Properties predicted by machine learning for real and hypothetical materials (not simulated directly).

When Co2O15Rh3Ru3 (I41/a) is calculated with ML-r2SCAN, the plasma frequency is 1.26 eV.
When Ge2LaPt5 (P4/ncc) is calculated with ML-r2SCAN, the plasma frequency is 3.32 eV.
When MoTe3 (Cmcm) is calculated with ML-r²SCAN+rVV10, the plasma frequency is 2.39 eV.
We ran ML-r2SCAN on OSb2 (P21/c) and found that its plasma frequency is 1.72 eV.
We ran ML-r2SCAN on Al6Cu5Ir (Cmmm) and found that its plasma frequency is 5.35 eV.
We ran ML-r2SCAN on Au9Ga2Mg7Sn4Sr (P63mc) and found that its plasma frequency is 3.62 eV.
When AlNi4Pr2Si3Ti5 (P1) is calculated with ML-r2SCAN, the plasma frequency is 1.53 eV.
We ran ML-r2SCAN on AlMgPt (Cmcm) and found that its plasma energy in r2SCAN is 5.91 eV.
We ran ML-r2SCAN on Al3Cu3IrScSi (P-6) and found that its plasma frequency is 4.15 eV.
When BiLa3 (Cmmm) is calculated with ML-r²SCAN+rVV10, the plasma frequency is 3.49 eV.
We ran ML-r2SCAN on BaCaGa2Pt2 (Pmmm) and found that its plasma frequency is 4.32 eV.
When Fe7Ni2Pd4Ta6 (R3m) is calculated with ML-r2SCAN, the plasma frequency is 2.07 eV.
When BaFeHf2 (P3m1) is calculated with ML-r2SCAN, the plasma frequency is 2.43 eV.
When La2Rh5B4 (Fmmm) is calculated with ML-r2SCAN, the plasma frequency is 3.06 eV.
We ran ML-r2SCAN on Ti6NbPt5 (P2/m) and found that its plasma frequency is 3.41 eV.
We ran ML-r2SCAN on BiRhHfO6 (P-4m2) and found that its plasma frequency is 1.41 eV.
When Sr11Al12In4Au (P-3m1) is calculated with ML-r2SCAN, the plasma frequency is 2.07 eV.
We ran ML-r²SCAN+rVV10 on Au2Bi3Ca (C2/m) and found that its plasma frequency is 3.66 eV.
We ran ML-r2SCAN on Ag3Au6Pd9Sb3Sc4 (R3m) and found that its plasma frequency is 3.50 eV.
We ran ML-r2SCAN on FeSb2Zr6 (P-62m) and found that its plasma frequency is 2.63 eV.
When B12Hf3La6Ni12Si4 (P3m1) is calculated with ML-r2SCAN, the plasma frequency is 2.38 eV.
When Ga7Mg7Ni7Sc9Sn (R3m) is calculated with ML-r2SCAN, the plasma frequency is 2.29 eV.
When AuCuMgMnZr5 (P4mm) is calculated with ML-r2SCAN, the plasma frequency is 3.09 eV.
When C4Pt (I4/mmm) is calculated with ML-r2SCAN, the plasma frequency is 6.32 eV.
When O6PaPtTl2 (Fm-3m) is calculated with ML-r2SCAN, the plasma frequency is 2.46 eV.
When C5Mn9Ru6W15 (Fd-3m) is calculated with ML-r2SCAN, the plasma frequency is 1.65 eV.
We ran ML-r2SCAN on Cu2Mg4Pt (R-3m) and found that its plasma frequency is 5.92 eV.
When LiPtZn3 (P213) is calculated with ML-r2SCAN, the plasma frequency is 4.81 eV.
We ran ML-r2SCAN on Bi2Hg3ZnZr3 (P-62m) and found that its plasma frequency is 1.96 eV.
When LaPRu (P-62m) is calculated with ML-r2SCAN, the plasma frequency is 2.97 eV.
When Al5Bi12Ca2 (R-3m) is calculated with ML-r2SCAN, the plasma frequency is 3.21 eV.
We ran ML-r2SCAN on AuNb3 (P21/m) and found that its plasma frequency is 4.37 eV.